Estimated by a model fitted to DFT

4H-SiC, complex of Ge at a Si site and Sc in place of one C atom / estimated HSE06 / E_B (neutral): 0.21 eV
monoclinic HfO2 in P21/c, Na substituting for Hf paired with Y at a Hf site / ML-HSE06 (remark: shallow levels aren't counted) / transition level above valence band (-2/-4): 2.02 eV
wurtzite ZnO, complex of Nb on the Zn site and a Li atom at an interstitial site / ML-estimated HSE06 / binding energy evaluated at mid-gap: -1.2 eV
zinc-blende BAs, +4 state of Si(i) / ML-predicted r2SCAN / rate-limiting migration barrier: 2.52 eV
zinc-blende InP, nearest-neighbour pair of an interstitial Cu atom and a vacant P site / ML-HSE06 / binding energy evaluated at the conduction band's bottom: 0.97 eV
orthorhombic Si2N2O, 1NN complex of substitutional Mg on the Si site with a single H interstitial / ML-predicted HSE06 (remark: shallow levels aren't counted) / distance of the -1/-3 level below the conduction band: 1.02 eV
hexagonal La2O3, nearest-neighbor pair of an extra, interstitial carbon atom and niobium substituting for lanthanum / ML-estimated HSE06 / binding energy, neutral complex from neutral partners: 2.26 eV
zinc-blende GaAs, S at a site normally held by As with substitutional Lu on the Ga site as its nearest neighbour / ML-estimated HSE06 / binding energy of the pair in charge state +1: 0.3 eV
bulk 2H-WSe2, As on W's site next to Zn on W's site / surrogate HSE06 / fixed-charge binding energy (q = 0): 0.49 eV
quartz (SiO2) in P3221, first-neighbour pair formed by the Cu interstitial and the Ba_Si substitutional defect / estimated HSE06 (remark: shallow levels aren't counted) / 0/-1 charge-state transition energy above the VBM: 2.95 eV
wurtzite BeO, defect pair of Mg substituting for Be and interstitial vanadium / estimated HSE / pairing energy for (Mg_Be–vanadiumᵢ)³⁻ formed from Mg_Be²⁻ + vanadiumᵢ⁻ (isolated defects minus complex): 1.11 eV
2H-MoS2 in P63/mmc, Al on Mo's site next to N on S's site / surrogate HSE06 / binding energy (positive if they attract) (Al_Mo(-1) + N_S(0) → Al_Mo–N_S(-1)): 0.28 eV
α-Al2O3, single Cu interstitial next to interstitial O / surrogate HSE06 / binding energy for Cu_i(+1) + O_i(-2) → Cu_i–O_i(-1): 1.38 eV
zinc-blende GaP, Ge_Ga-S_P pair / surrogate HSE06 / binding energy (positive if they attract) (between neutral defects): 0.23 eV
bulk hexagonal BN, B at a site normally held by N next to Ba occupying one B site / ML-estimated HSE06 (remark: shallow levels aren't counted) / ε(+3/+2) referenced to the valence band edge: 0.56 eV
silicon, Se_Si-Na_i complex / surrogate HSE06 (remark: shallow levels aren't counted) / +1/0 level, VBM-referenced: 1.06 eV
wurtzite GaN, Nb on the Ga sublattice adjacent to the Cu interstitial / ML-estimated HSE06 (remark: shallow levels aren't counted) / distance of the 0/-1 level below the conduction band: 0.08 eV
monoclinic ZrO2, Be_Zr-O_i pair / ML-estimated HSE06 / binding energy (positive if they attract) (Be_Zr(0) + O_i(0) → Be_Zr–O_i(0)): 1.8 eV
β-Si3N4, N on the Si sublattice immediately neighbouring the Nb-on-Si substitution / surrogate HSE06 / charge-conserving binding energy for N_Si(-1) + Nb_Si(+1) → N_Si–Nb_Si(0): 1.95 eV
anatase TiO2, 1NN complex of Be at an interstitial site with the K_Ti substitutional defect / estimated HSE06 (remark: shallow levels aren't counted) / ε(+1/-1) above the valence band maximum: 1.53 eV
Sc2O3, interstitial Y with charge +3, bixbyite / surrogate r2SCAN / hopping barrier for long-range diffusion: 2.12 eV
rutile GeO2 in P42/mnm, Be_Ge-F_i pair / ML-HSE06 / binding energy when E_F lies at the valence band's top: 1.55 eV
bixbyite In2O3, substitutional Re on the In site in the first coordination shell of a single Sb atom replacing In / surrogate HSE06 / binding energy (positive if they attract) (Fermi level at mid-gap): -1.86 eV
rutile SnO2 in P42/mnm, F on O's site next to interstitial vanadium (V, which isn't a vacancy) / ML-estimated DFT-HSE06 (remark: shallow levels aren't counted) / (+/0) thermodynamic transition level above the valence band edge: 2.82 eV